Surrogate-model predictions

According to surrogate HSE06, the Na_Ga substitutional defect immediately neighbouring one Li atom in place of a host Ga atom in wurtzite GaN (P63mc) (remark: shallow levels aren't counted) has a ε(-3/-4) − E_V of 2.76 eV.
At the surrogate HSE06 level, the Hf_Ca-Sc_Ca pair in fluorite CaF2 (remark: shallow levels aren't counted) shows a transition level above valence band (0/-1) of 8.75 eV.
According to ML-estimated HSE06, Fe on Ga's site next to Ti on Ga's site in β-Ga2O3 (remark: shallow levels aren't counted) has an energy of the 0/-1 transition above the valence band top of 4.04 eV.
According to surrogate HSE06, the 1NN complex of a single Ca atom replacing B with the V_B defect in c-BN (remark: shallow levels aren't counted) has a -1/-2 thermodynamic level (from VBM) of 2.93 eV.
According to surrogate HSE06, a Co atom at an interstitial site beside Al at a Hf site in m-HfO2 (remark: shallow levels aren't counted) has a +1/0 charge-state transition energy above the VBM of 3.22 eV.
At the estimated HSE06 level, interstitial Cr beside substitutional Sr on the Zn sublattice in crystalline InGaZnO4, with Ga and Zn ordered in rows (remark: shallow levels aren't counted) shows a +3/+2 level relative to the VBM of 1.23 eV.
At the ML-HSE06 level, a nearest-neighbor pair of silicon on the aluminum site and beryllium on the aluminum site in corundum (Al2O3) (remark: shallow levels aren't counted) shows a ε(0/-2) − E_V of 7.36 eV.
At the ML-HSE06 level, a nearest-neighbor pair of a Fe interstitial and C replacing a Si atom in 4H-SiC (remark: shallow levels aren't counted) shows an energy of the +1/0 transition above the valence band top of 2.39 eV.
According to ML-estimated HSE06, the first-neighbour pair formed by interstitial Co and an extra C atom between lattice sites in diamond cubic Si (Fd-3m) (remark: shallow levels aren't counted) has a transition level above valence band (+1/0) of 0.53 eV.
According to surrogate HSE06, an extra N atom between lattice sites and the Sn_Si substitutional defect side by side in orthorhombic Si2N2O (remark: shallow levels aren't counted) has a transition level above valence band (+2/+1) of 0.39 eV.
At the estimated HSE06 level, Lu on W's site next to Si on W's site in 2H-WS2 (P63/mmc) (remark: shallow levels aren't counted) shows a ε(-1/-2) referenced to the valence band edge of 0.86 eV.
At the ML-estimated HSE06 level, interstitial K paired with Pd at a site normally held by Si at nearest-neighbour distance in SiGe, ordered as zinc blende (the real alloy is random) (remark: shallow levels aren't counted) shows a 0/-1 ionization level above the VBM of 0.72 eV.
According to ML-predicted HSE06, Sc replacing a Ge atom paired with a Ti_Ge substitution in alpha-quartz GeO2 (P3121) (remark: shallow levels aren't counted) has a transition level above valence band (+2/+1) of 0.2 eV.
At the surrogate HSE06 level, the As_Hf-Mg_Hf complex in Hf0.5Zr0.5O2 in hafnia's polar orthorhombic form, with Hf and Zr in alternate (001) planes (remark: shallow levels aren't counted) shows a transition level for +1/-1 relative to the VBM of 1.13 eV.
At the estimated HSE06 level, Cu in place of one Ga atom next to a W atom occupying a Ga site in zinc-blende GaAs (remark: shallow levels aren't counted) shows a +1/0 thermodynamic level (from VBM) of 0.7 eV.
According to estimated HSE06, the nearest-neighbour configuration of a single Cr interstitial and one B atom in place of a host C atom in C (Fd-3m) (remark: shallow levels aren't counted) has a ε(+1/0) above the valence band maximum of 3.09 eV.